Please note that all values here are machine-learned estimates of the indicated method's results, not actual calculations or measurements. Some random noise has been added.

System: an interstitial H atom added to a vacant site bordered by one S in substitutional positions in Ge (Fd-3m); functional: surrogate HSE06; incremental binding energy (separate cluster and interstitial minus the combined complex, all neutral): 2.1 eV.
In surrogate HSE06, the pair binding strength (energy by which the neutral pair lies below its separate neutral constituents) associated with BAs (F-43m) containing substitutional Cl on the As site and the Cl_As substitutional defect as nearest neighbours is 0.7 eV.
According to surrogate HSE06, the pair binding energy for the Y_La substitutional defect directly beside an interstitial Fe atom in La2O3 (remark: all defects neutral) equals about 1.12 eV.
Note that the surrogate r2SCAN interface segregation energy (referenced to the dopant inside the semiconductor, negative if the best interface site attracts it) for Be occupying one Si site at the interface of HfGe on Si(111) (remark: an idealized interface) is about -2.01 eV.
The surrogate r2SCAN value of the segregation energy (final minus initial energy as the dopant leaves the semiconductor interior for the best interface site) for Ta at an interstitial site at the boundary between Si(110) and a film of NiP3 (relaxed from COD 1526484) (remark: an idealized interface) is -2.59 eV.
Our surrogate HSE06 estimate of the pair binding energy (energy of the isolated neutral defects minus that of the neutral pair) for a complex of one Br atom in place of a host O atom and one Co atom in an interstitial position at nearest-neighbour separation in HfO2 (P21/c) is about -0.7 eV.
Property: binding energy (neutral pair relative to its separate neutral parts, positive if bound); system: InGaZnO4 (P2/m) containing the P_O substitutional defect and the Bi-on-Zn substitution as nearest neighbours; surrogate HSE06 value: 1.4 eV.
The surrogate HSE06 number for the pairwise binding energy of a complex of the O-on-Ge substitution and substitutional Se on the Ge site at nearest-neighbour separation in SiGe (remark: all defects neutral) is 1.94 eV.
The surrogate HSE06 functional places the pair binding energy (neutral charge states, negative if unbound) for Pt at a site normally held by Ge adjacent to the Be_Ge substitutional defect in rutile GeO2 at 1.06 eV.
For the In(101)/Hf-ended aluminium diboride-type HfB2(0001) interface with a sheet density of 7.8e14 Mn atoms per cm² (remark: not checked against measurements), the relaxed adhesion energy (work per area to split the interface, minimized over which surface keeps the impurity) at the surrogate r2SCAN level of theory is 2.9 J/m².
For a system consisting of the nearest-neighbour configuration of Zr at a site normally held by Ga and an interstitial Ta atom in GaSb, the surrogate HSE06 pair binding strength (energy by which the neutral pair lies below its separate neutral constituents) is 1.5 eV.
Note that the surrogate r2SCAN+rVV10 work of adhesion (energy per area to part the interface into relaxed surfaces, leaving the impurity where the energy is lower) for Ir(001) deposited over F at an areal density of 3.4 nm^-2 on Li2SiO3(100) (lithium metasilicate structure) (remark: this method failed a lab check: a work of adhesion's change between two substrates) is 0.6 J/m².
For the relaxed work of separation for Sb(0001) bonded to matlockite-type LaOBr(001) with O impurities at 2.9e14 cm⁻² in between (remark: this method failed a lab check: a work of adhesion's change between two substrates), the surrogate r2SCAN+rVV10 value is about 0.16 J/m².
For a defect pair in ZnSe (F-43m) with substitutional Br on the Se site next to interstitial Zn, the pair stabilization energy (energy saved by combining two neutral defects into a neutral complex) expected from surrogate HSE06 is 0.17 eV.
In the case of the Cu(111)/NaTaO3(010) (orthorhombic perovskite structure) interface after the addition of an amount of F equivalent to 3/4 ML (remark: not checked against measurements), the film-substrate work of separation (including relaxation, with the impurity remaining on the surface where it is more stable) from surrogate r2SCAN is about 0.9 J/m2.
Checked the surrogate HSE06 binding energy (cost of moving the two defects far apart, all species neutral) for substitutional Sc on the In site paired with the O_P substitutional defect at nearest-neighbour distance in InP and got 1.0 eV.
What does surrogate r2SCAN give for the relaxed adhesion energy (work per area to split the interface, minimized over which surface keeps the impurity) of Re(0001) on Pb-ended PbTiO3(100) (tetragonal perovskite structure) with N at a coverage of 0.40 ML where the two meet (remark: not checked against measurements)? about 0.5 J/m2.
